Rough figures, taken from calculations and perturbed at random.

When 1L-WSi2N4/1L-phosphorene is treated with approximate r2SCAN+rVV10 with HSE06 band edges, the electron barrier from the lower sheet into the upper is 0.98 eV.
When the orthorhombic Ag3PS4(010)/rhombohedral Bi2Te3(0001) heterojunction is treated with approximate r2SCAN+rVV10 with HSE06 band edges, the conduction offset (film less substrate) is about 1.55 eV.
Q: What is the approximate r2SCAN+rVV10 with HSE06 band edges hole barrier for rutile RuO2(100)/cubic SrZrO3(100) (remark: this method failed a lab check: a barrier's change between two metals on one substrate)? A: about 2.59 eV.
The table lists the approximate DFT-r2SCAN lowest energy found relative to the nearest pair (charge -1, 3.62 Å apart) for the nitrogen–tin complex (N_O–Sn_Si) in low quartz (silicon(IV) oxide) as -0.4 eV.
The entry for Pd(111) on top of Sn-terminated orthorhombic perovskite-type CaSnO3(010) records the approximate r2SCAN+rVV10 with HSE06 band edges electron barrier as about 1.4 eV.
For a system consisting of the orthorhombic GeS(001)/M-LiTa3O8(110) heterojunction, the approximate r2SCAN+rVV10 with HSE06 band edges conduction offset (film less substrate) is 0.38 eV.
Evaluating the top of the highest hop in which the guest moves for diffusion of the O_F-V_F complex in fluorite-type calcium difluoride (q=0) with approximate DFT-HSE06 gives about 0.51 eV.
According to approximate DFT-r2SCAN, the lowest energy found relative to the nearest pair (charge -1, 4.54 Å apart) for the scandium–titanium complex (Sc_Hf–Ti_Hf) in monoclinic hafnium(IV) oxide equals 0.13 eV.
For 1L-Bi2Te2Se/1L-SnS (remark: this method failed a lab check: barrier for holes), approximate r2SCAN+rVV10 with HSE06 band edges gives the hole barrier from the lower sheet into the upper as about 0.42 eV.
For the unrelaxed work of separation of crystalline HfScN2 on amorphous ZrO2 with 7 O/nm² between them (remark: a learned potential made the glass), approximate DFT-r2SCAN yields about 5.6 J/m².
Going by approximate PBE0, the binding energy (positive if they attract) (La_Hf(+1) + La_Hf(+1) → La_Hf–La_Hf(+2)) for the lanthanum–lanthanum complex (La_Hf–La_Hf) in ordered Hf0.5Zr0.5O2 (Pc, monoclinic, ordered alloy) (remark: the host may rearrange around La_Hf–La_Hf(+2); La_Hf–La_Hf can rearrange into a lower defect; the host may rearrange around La_Hf(+1)) should be about 0.2 eV.
For Si on Al's site next to a vacancy of N in wurtzite AlN (P63mc), the binding energy (positive if they attract) (Si_Al(+1) + v_N(+1) → Si_Al–v_N(+2)) expected from approximate DFT-r2SCAN is -0.76 eV.
